MgScGa3 in I4mm | ML-r2SCAN meta-GGA | enthalpy of formation -0.37 eV atom⁻¹
a-SiO2/a-HfO2 interface with In–Mo oxide interlayer (cation ratio 50:50) | ML-r2SCAN meta-GGA (remark: a learned potential made the glass; this method failed a lab check; the HfO2 is largely crystalline) | ΔVt -0.205 V
NbHSeBr in P-1 | ML-r²SCAN+rVV10 | hole effective mass m_h* 3.7 m_0
amorphous Si75Al12La7Ti6 oxide | ML-HSE06 hybrid DFT (remark: a learned potential made the glass) | estimated E_g including tail states 4.97 eV
Ir(001) bonded to berlinite-type AlPO4(10−12) | ML-r²SCAN+rVV10 with HSE06 band edges | Schottky barrier Φ_n 3.45 eV
(11-20) LaBi2In3O9 surface in P63 | an ML model of the study of adsorption in HSE06 (starting from r²SCAN's structures) | OH adsorption energy (HSE06) 1.15 eV
RbSnF3 in P21/c, F migration by the vacancy mechanism, charge: -1, path: the easiest | ML-HSE06 on a learned potential's paths | migration energy 0.21 eV
MnPt(110) (P4/mmm)/HfSi2(001) (Cmcm), lattice match 4 | ML-r²SCAN+rVV10 (remark: this method failed a lab check) | work per unit area to separate the interface into two free surfaces 3.49 J m⁻²
ZrPtGe(100) (Pnma)/AlF3(0001) (R-3c) | ML-r²SCAN+rVV10 (remark: this method failed a lab check) | work per unit area to separate the interface into two free surfaces 1.81 J m⁻²
Hf4OP3 in R-3 | ML-r2SCAN meta-GGA | intrinsic resistivity at 300 K 58 μΩ·cm
Y3NS3 in Pnma | ML-HSE06 hybrid DFT | estimated band gap E_g 2.32 eV
Y3AlGeRu3Pt4 in Pmn21 | ML-r2SCAN meta-GGA | intrinsic resistivity at 300 K 51 μΩ·cm
Na7Li14Ta3O18 in C2/m | ML-r2SCAN meta-GGA | shear modulus G 54 GPa
N solute in Ni at 500 K | ML-r2SCAN meta-GGA | free energy of grain boundary segregation -0.89 eV
BaCr2O4 in Pmmn | ML-r2SCAN meta-GGA | high-frequency dielectric constant ε_∞ (r2SCAN) 4.43
Sc4AlN3 in P63/mmc, (10-12) surface | ML-r2SCAN meta-GGA | work function φ 3.04 eV
hafnium in P63/mmc, dilute Co dopant | ML-r2SCAN meta-GGA | heat of solution with respect to the pure elemental solute 1.07 eV
Bi3CuO5 in P21/m | ML-r²SCAN+U | hole effective mass m_h* 2.98 m_0
NiZrO4 in P21/c, (011) surface | ML-r²SCAN+U | ionization energy 7.08 eV
Sb-Te-Ge glass (42 at.% Te and 7 at.% Ge, balance Sb) | ML-r²SCAN+D3 (remark: a learned potential made the glass) | energy of formation per atom 0.02 eV atom⁻¹
PbGeO3/NaSbO3 heterojunction, strained to BaSn0.75Ge0.25O3 (001) | an ML model of a dielectric-dependent hybrid + SOC (remark: this method failed a lab check) | VBO (PbGeO3 relative to NaSbO3) 1.26 eV
C30H40Br2Se2S2 in P-1 | ML-r²SCAN+rVV10 | hole effective mass m_h* 6.1 m_0
H-terminated diamond(100)/Yb3Si5 interface | ML-r²SCAN with HSE06 band edges (remark: this method failed a lab check) | Schottky barrier Φ_n 3.94 eV
SrHBr(001) (P4/nmm) grown on InGaO3(11-20) (P63/mmc) | ML-r²SCAN+rVV10 with HSE06 band edges | VBO (SrHBr relative to InGaO3) 0.06 eV